{"compound": "GeS2Te", "space_group": "P1", "method": "ML-r2SCAN+rVV10", "electron effective mass [electron masses]": 0.6}
{"compound": "WSi2N4 monolayer contacted by Rh(111)", "method": "ML-r2SCAN+rVV10 with HSE06 band edges", "remark": "this method failed a lab check", "electron barrier [eV]": 1.4}
{"compound": "Ti0.4Hf0.6O2/MoS2 monolayer interface", "method": "ML-r2SCAN with hybrid band edges", "remark": "a learned potential made the glass; this method failed a lab check", "electron barrier [eV]": 1.3}
{"compound": "amorphous Si63Zr18La13Ti6 oxide", "method": "ML-r2SCAN with HSE06's shift", "remark": "a learned potential made the glass; this method failed a lab check", "estimated Tauc gap [eV]": 5.1}
{"compound": "Ac2O6RaZr", "space_group": "R3", "system": "Ac-site vacancy", "method": "ML-r2SCAN with HSE06 band edges", "remark": "further charges may be stable", "transition level above valence band (+1/0) [eV]": 0.9}
{"compound": "Ga0.75In0.25N/Mg0.125Cd0.25Zn0.625O heterojunction (substrate: AlN(0001))", "method": "ML-HSE06 + spin-orbit coupling", "remark": "this method failed a lab check", "electron barrier from the first layer into the second [eV]": -0.1}
{"compound": "RbS2AtO8", "space_group": "C2/m", "method": "ML-HSE", "remark": "without LO-TO splitting", "highest zone-center phonon [cm⁻¹]": 1347}
{"compound": "potassium tetrachlorogallate (KGaCl4)", "space_group": "P2_1/c", "system": "(100) facet, from the bulk band edges", "method": "ML-r²SCAN", "ionization energy [eV]": 7.8}